Neural-network predictions for materials that may not exist (not first-principles results).

Calculations on SiAs2 (Pbam) with ML-r2SCAN+rVV10 yield a m_e* of 0.34 m_0.
Calculations on alpha-CaZn2(PO4)2 with ML-r²SCAN yield a m_e* of 0.52 m_0.
With ML-r²SCAN, we obtain for CaIr2B2 (P3_221) a m_e* of 0.77 m_0.
With ML-r²SCAN, we obtain for SrPF5 (P-1) a m_e* of 1.97 m_0.
Calculations on TlGaAs2O7 (P2_1/c) with ML-r2SCAN+U yield a m_e* of 0.73 m_0.
Calculations on C19H20INO3 (Pc) with ML-r2SCAN+rVV10 yield a m_e* of 7.8 m_0.
Calculations on Sr3WN4 (Pnma) with ML-r²SCAN yield a m_e* of 0.88 m_0.
With ML-r2SCAN+rVV10, we obtain for Cs12Na2Po2Se5 (Immm) a m_e* of 0.33 m_0.